Estimates, from a fitted model

For each compound: ML-estimated formation enthalpy [eV per atom]; ML-estimated melting point T_m [kelvins]; ML-estimated bulk modulus [GPa]; ML-estimated Debye temperature Θ_D [K]
cubic Cs$_2$LiNdBr$_6$ (Fm$\bar{3}$m), -2.2, 980, 17.4, 146
Nb$_3$O$_2$, -1.7, 2200, 241, 479
Gd$_{0.99}$Sm$_{0.01}$ZnO$_{2.968}$, -2.8, 1900, 153, 404
GeSO4, -1.5, 640, 20.9, 291
Li$_3$ScH$_6$, -0.49, 860, 37.2, 721
Bi10.36Sm1.5ReO26.64, -1.5, 1300, 78, 257
H$_2$CrO$_4$, -1.3, 470, 21.0, 302
Hf$_{0.8}$Y$_{0.2}$O$_{1.94}$, -3.9, 2600, 183, 462
ErGaS$_3$, -1.6, 1400, 59, 272
Sc$_2$S$_5$Cd, -1.6, 1600, 81, 313
Na$_3$TlCl$_6$, -1.6, 670, 18.1, 181
NaYb$_2$BrO$_6$, -2.2, 1400, 76, 335
Ce$_3$MgSn$_2$O$_{10}$, -3.1, 2100, 158, 455
K$_5$Al$_3$F$_{14}$, -3.6, 1000, 31.8, 352
MgH$_8$F$_2$Se$_4$, -0.75, 460, 14.5, 203
CsIn$_{13}$, -0.09, 480, 32.4, 134
Lu2PbSe4, -1.6, 1700, 58, 195
Cs$_2$Si$_4$S$_9$, -1.1, 970, 16.3, 206
Ni$_2$Pb, 0.04, 1100, 119, 214
beryllium molybdate, -2.3, 1300, 44.7, 396
DyTeBr (P4/nmm), -1.8, 1500, 25.1, 161
KBiH$_3$S$_3$F, -0.79, 670, 22.0, 213
Fe13N2, -0.02, 1400, 163, 387
RbCa$_2$CuH$_2$Cl$_5$, -1.8, 760, 26.4, 247